Neither calculated nor measured, every value below is a machine-learned model's estimate of what the named method would find. Some random noise has been added.

ML-estimated r2SCAN predicts the interfacial dopant segregation energy for a single Ag interstitial at the interface of Si(001) with an overlayer of amorphous TiO2 (remark: an idealized interface; a learned potential made the glass) to be about -0.8 eV.
The interface segregation energy (lowest-energy interface site minus semiconductor bulk site) that ML-estimated r2SCAN assigns to Li on Si(111) with substitutional B at the interface (remark: an idealized interface) is -0.3 eV.
Within ML-estimated r2SCAN, the best-site segregation energy (interface minus semiconductor interior) for an interstitial Cr atom at the boundary between Si(111) and a film of Zn (remark: an idealized interface) comes to -1.83 eV.
ML-estimated r2SCAN | a single Bi atom replacing Ge at the interface that Ge(111) forms with TiSi (FeB type) (remark: an idealized interface) | segregation energy (negative when the best interface site is more stable than a site inside the semiconductor) | -1.5 eV
Here the interface segregation energy for one In atom in place of a host Si atom at the plane of contact between amorphous Hf0.5Zr0.5O1.45N0.36 and Si(001) (remark: an idealized interface; a learned potential made the glass) is given by ML-estimated r2SCAN as -0.5 eV.
The table lists the ML-estimated r2SCAN interfacial segregation energy for interstitial Mo at the boundary between Si(110) and a film of LaGa2 (relaxed from COD 8101139) (remark: an idealized interface) as about -2.0 eV.
The segregation energy per dopant atom that ML-estimated r2SCAN assigns to a substitutional N atom sitting between the YSb (rock salt) film and the Si(001) surface (remark: an idealized interface) is about -1.9 eV.
Next is a single Cr interstitial where Hf5Ge3 meets Si(111) (remark: an idealized interface), where ML-estimated r2SCAN puts the bulk-to-interface transfer energy (dopant energy at the best interface site minus that in the semiconductor) at -2.38 eV.
With ML-estimated r2SCAN, the segregation energy (dopant energy at the best interface site minus that inside the semiconductor) for Te occupying one Si site at the interface of Hf2Au on SiGe(110) (remark: an idealized interface) is -2.73 eV.
